Machine-learning estimates, not calculations

Compound	Method	Remark	Work of separation [J/m²]
Pm3̄m HoTl(111)/P6₃22 nickel nitride (0001) interface	ML-estimated r²SCAN+rVV10	-	3.3
I4₁/amd scandium vanadate (101)/Pn3̄m silver oxide (110) interface	ML-estimated r²SCAN+rVV10	-	1.2
interface between nickel(001) and Si-terminated pentamolybdenum trisilicide (110)	ML-estimated r²SCAN+rVV10	this method has passed no lab check, and failed one on pairs that react	4.6
interface between Cu₃Au(111) and Si-terminated titanium silicon carbide (0001)	ML-estimated r²SCAN+rVV10	this method has passed no lab check, and failed one on pairs that react	3
I4₁/a CaZnF₄(001)/P3̄m1 calcium iodide (0001) interface	ML-estimated r²SCAN+rVV10	-	0.3
C2/m Ni₃Sn₄(100)/P2₁2₁2 Pd₇Se₄(010) interface	ML-estimated r²SCAN+rVV10	-	2.8
Cmcm nickel monoboride (110)/P4/mmm titanium aluminide (110) interface	ML-estimated r²SCAN+rVV10	-	4.2
Pnma ZrPtGe(001) on P4/nmm BiOBr(001)	ML-estimated r²SCAN+rVV10	this method failed a lab check: work of separation	0.6
C2 Ni₅Ge₃(100)/Pm3̄m TiRe(110) interface	ML-estimated r²SCAN+rVV10	-	4.5
I4/mmm Y₂BiO₂(101)/I4/mmm NbPd₃(112) interface	ML-estimated r²SCAN+rVV10	-	1.9
P4̄m2 Ga₂AsP(001) [zincblende (100)]/P4₂/nmc hafnium oxide (001) interface	ML-estimated r²SCAN+rVV10	-	0.6
Ia-3 AgSbF6(110) on Fm-3m Rb2O(110)	ML-estimated r²SCAN+rVV10	-	1
Fd3̄m LaPt₂(110)/P31c silicon nitride (101̄0) interface	ML-estimated r²SCAN+rVV10	this method failed a lab check: work of separation	3.3
Pm3̄m HoHg(111)/Fm3̄m lead(100) interface	ML-estimated r²SCAN+rVV10	-	1.8
Cccm SrGa₂Te₄(110)/R3m indium monoselenide (0001) interface	ML-estimated r²SCAN+rVV10	-	0.2
Pm-3m Cu3Au(100) on Pa-3 CuS2(100)	ML-estimated r²SCAN+rVV10	-	1.9
Cmcm CaAg(001)/Cmc2₁ molybdenum diphosphide (010) interface	ML-estimated r²SCAN+rVV10	-	1.9
Fddd titanium digermanide (010)/R3̄c nickel carbide (011̄2) interface	ML-estimated r²SCAN+rVV10	-	3.6
P2₁/c molybdenum dioxide (010)/Fm3̄m beryllium carbide (111) interface	ML-estimated r²SCAN+rVV10	this method failed a lab check: work of separation	1.4
Pm3̄n niobium-tin(100)/I4/mmm TiGa₃(001) interface	ML-estimated r²SCAN+rVV10	-	3.4
I4/m digallium pentatelluride (100)/P3̄m1 AgScSe₂(0001) interface	ML-estimated r²SCAN+rVV10	-	0.7
P3̄m1 discandium carbide (0001)/Fddd silver sulfate (001) interface	ML-estimated r²SCAN+rVV10	this method failed a lab check: work of separation	3
Pm-3n Nb3Sn(110) on I4/mmm VNi3(101)	ML-estimated r²SCAN+rVV10	-	5.1
P4₂/mnm tantalum dioxide (110)/Pm3̄m TaIr₃(100) interface	ML-estimated r²SCAN+rVV10	-	2.9
P4̄m2 InGaP₂(100) [zincblende (110)]/P4₂/mnm tin dioxide (101) interface	ML-estimated r²SCAN+rVV10	-	1.2
Fd3̄m YIr₂(110)/Fm3̄m hafnium dodecaboride (100) interface	ML-estimated r²SCAN+rVV10	-	4.5
P4/nmm NdSF(001)/Fddd SrN₆(011) interface	ML-estimated r²SCAN+rVV10	-	0.5
P6₃/mcm pentatitanium trisilicide (101̄0)/Ia3̄ indium oxide (110) interface	ML-estimated r²SCAN+rVV10	this method failed a lab check: work of separation	4.2
Pm3̄m YAg(100)/Pnnm Ti₂Se(100) interface	ML-estimated r²SCAN+rVV10	-	2.8
R3̄m RbHoS₂(0001)/I4̄2d zinc tin phosphide (110) interface	ML-estimated r²SCAN+rVV10	-	0.2
Fm3̄m vanadium nitride (100)/P3̄m1 zirconium diselenide (0001) interface	ML-estimated r²SCAN+rVV10	this method failed a lab check: work of separation	0.7
I4/mmm molybdenum disilicide (110)/Fm3̄m platinum(110) interface	ML-estimated r²SCAN+rVV10	-	4.9